| formula | symmetry | method | predicted band gap [eV] |
|---|---|---|---|
| Rb3ScPu2S6 | C2/m | ML-hybrid DFT (HSE06) | 2.4 |
| Ti₅Fe₅Sn₅S₁₂O₁₈ | P4̄2₁m | ML-hybrid DFT (HSE06) | 0.9 |
| Al₃Hg₂P₃SeS₄ | Pmn2₁ | ML-hybrid DFT (HSE06) | 2.1 |
| NaHgNpO₅ | C2/c | ML-hybrid DFT (HSE06) | 2.7 |
| ordered Be₂Zn₀.₅Cd₀.₅Se₃ | P6₁ | ML-hybrid DFT (HSE06) | 3.5 |
| Ti₄NbIn₅ | P4/mmm | ML-hybrid DFT (HSE06) | 0.0 |
| Rb₆RuF₁₂ | R3̄ | ML-GW (G₀W₀@r²SCAN) | 3.2 |
| Cr₂SeSBr₂ | Pmm2 | ML-hybrid DFT (HSE06) | 1.2 |
| Ca₂RhO₄ | I4₁/acd | ML-hybrid DFT (HSE06) | 0.1 |
| Sr₇CoTi₆Pd₂O₂₄ | P1 | ML-hybrid DFT (HSE06) | 2.1 |
| Zn₃Te₃SO₅ | P3̄1m | ML-evGW0 | 1.4 |
| CsHgKTe | F4̄3m | ML-hybrid DFT (HSE06) | 2.5 |
| YGdV₂O₈ | I4̄m2 | ML-hybrid DFT (HSE06) | 4.5 |
| Na3Ca2TcO6 | C2/m | ML-hybrid DFT (HSE06) | 1.6 |
| W₃C₂O₂ | R3̄m | ML-hybrid DFT (HSE06) | 0.0 |
| CsInBr4 | P-6 | ML-hybrid DFT (HSE06) | 4.1 |
| In3AlTi2Se10 | Cm | ML-DD-r²SCANH with spin-orbit coupling | 1.1 |
| Ca₆Gd₃Co₃RuN₃O₂₄ | P1̄ | ML-hybrid DFT (HSE06) | 2.1 |
| ordered Sr₂.₅Ca₂.₅CdO₆ | P2₁ | ML-hybrid DFT (HSE06) | 4.1 |
| ordered Cs₂Ga₀.₅Al₀.₅Bi₂ | P222₁ | ML-HSE06 with spin-orbit coupling | 1.0 |
| Tl₄CrCu₁₁Pb₂O₁₇ | P1̄ | ML-hybrid DFT (HSE06) | 1.8 |
| CuC₁₂N₄H₈Br₂ | P1̄ | ML-hybrid DFT (HSE06) | 2.8 |
| Mg₄Ca₃Sb₂O₁₂ | Pm | ML-hybrid DFT (HSE06) | 4.9 |
| LaSn₂PaO₈ | I4̄m2 | ML-hybrid DFT (HSE06) | 4.4 |
| ordered Ag₂ZnSiSe₃.₈₇₅S₀.₁₂₅ | P1 | ML-hybrid DFT (HSE06) | 1.9 |
| Y₂₃GdO₃₂Cl₈ | P1̄ | ML-hybrid DFT (HSE06) | 5.3 |
| Y₆CuS₄ | Cmcm | ML-hybrid DFT (HSE06) | 0.0 |
| ordered AlSi₀.₅Sn₀.₅O₃ | P4₃2₁2 | ML-DD-r²SCANH with spin-orbit coupling | 6.0 |
| NaTlS | P4/nmm | ML-hybrid DFT (HSE06) | 1.5 |
| BeGa₂SiP₄ | I4̄2m | ML-DD-r²SCANH | 2.1 |
| Sr4Zr3O10 | Pbca | ML-hybrid DFT (HSE06) | 5.3 |
| YBi₄S₇ | Cm | ML-hybrid DFT (HSE06) | 0.0 |